Predictions of a model fitted to DFT (not simulated directly).

With ML-r²SCAN, we obtain for Pt6Ge5Si [Pmmn, orthorhombic] a plasma energy of 4.63 eV.